Surrogate-model predictions

Pn-3m Ag2O(100) on P63/mmc InGaO3(10-12)
functional: ML-estimated r2SCAN+rVV10
work of separation (WoS): 1.25 J/m2

hcp Er (10-10) deposited on orthorhombic HfSi (001)
functional: ML-estimated r2SCAN+rVV10
work of separation (WoS): 2.73 J/m2

Fm-3m InTe(100) on Pa-3 RuTe2(100)
functional: ML-estimated r2SCAN+rVV10
remark: this method failed a lab check: work of separation
work of separation (WoS): 1.03 J/m2

tetragonal NbPd3 (101) deposited on α-Ga (111)
functional: ML-estimated r2SCAN+rVV10
work of separation (WoS): 3.45 J/m2

hexagonal Zr (10-11) deposited on β-WP2 (111)
functional: ML-estimated r2SCAN+rVV10
work of separation (WoS): 4.29 J/m2

orthorhombic IrSi (010) deposited on scheelite-type SrZnF4 (101)
functional: ML-estimated r2SCAN+rVV10
remark: this method failed a lab check: work of separation
work of separation (WoS): 1.56 J/m2

orthorhombic Sr2Si (001) deposited on PbFCl-type NdOCl (001)
functional: ML-estimated r2SCAN+rVV10
work of separation (WoS): 0.46 J/m2

Fd-3m YRh2(111) on Cmcm NbB(111)
functional: ML-estimated r2SCAN+rVV10
work of separation (WoS): 3.74 J/m2

B2 VTc (110) deposited on orthorhombic Rb2P3 (111)
functional: ML-estimated r2SCAN+rVV10
remark: this method failed a lab check: work of separation
work of separation (WoS): 1.89 J/m2

cubic CdS (110) deposited on cubic YN (100)
functional: ML-estimated r2SCAN+rVV10
work of separation (WoS): 0.75 J/m2

L12 VIr3 (111) deposited on hexagonal SrIn2P2 (0001)
functional: ML-estimated r2SCAN+rVV10
remark: this method failed a lab check: work of separation
work of separation (WoS): 2.75 J/m2

tetragonal Sr2TiO4 (001) deposited on cubic LiI (100)
functional: ML-estimated r2SCAN+rVV10
work of separation (WoS): 0.37 J/m2

hexagonal Ti2AlC (0001) deposited on cubic PrB6 (111)
functional: ML-estimated r2SCAN+rVV10
work of separation (WoS): 3.95 J/m2

rhombohedral Sb2TeSe2 (0001) deposited on trigonal Ac2O3 (01-11)
functional: ML-estimated r2SCAN+rVV10
work of separation (WoS): 0.72 J/m2

rhombohedral Y2C (0001) deposited on pyrochlore Bi2Ru2O7 (111)
functional: ML-estimated r2SCAN+rVV10
work of separation (WoS): 5.47 J/m2

cubic TiIr3 (100) deposited on tetragonal Cu2CdSnS4 (001)
functional: ML-estimated r2SCAN+rVV10
remark: this method failed a lab check: work of separation
work of separation (WoS): 2.78 J/m2

monoclinic TaS3 (10-1) deposited on orthorhombic HfSi (001)
functional: ML-estimated r2SCAN+rVV10
work of separation (WoS): 0.91 J/m2

rhombohedral AgScO2 (0001) deposited on tetragonal ZrO2 (101)
functional: ML-estimated r2SCAN+rVV10
work of separation (WoS): 0.95 J/m2

CoAl(110) on W5Si3(101) (W5Si3 structure)
functional: ML-estimated r2SCAN+rVV10
remark: this method has passed no lab check, and failed one on pairs that react
interfacial cleavage energy: 3.99 J/m2

cubic MgAg (100) deposited on pyrochlore Bi2Ru2O7 (100)
functional: ML-estimated r2SCAN+rVV10
work of separation (WoS): 3.24 J/m2

Fm-3m Ir2P(111) on P-3m1 Ta2C(10-10)
functional: ML-estimated r2SCAN+rVV10
work of separation (WoS): 5.51 J/m2

TiAl (101) coating on fluorite-type SrF2 (110)
functional: ML-estimated r2SCAN+rVV10
remark: this method failed a lab check: a work of adhesion's change between two substrates
interfacial cleavage energy: 0.65 J/m2

trigonal Co2AlSi2 (11-20) deposited on antiperovskite Na3OCl (100)
functional: ML-estimated r2SCAN+rVV10
remark: this method failed a lab check: work of separation
work of separation (WoS): 1.37 J/m2

bcc Mo (100) deposited on hexagonal TiSe (10-10)
functional: ML-estimated r2SCAN+rVV10
work of separation (WoS): 3.13 J/m2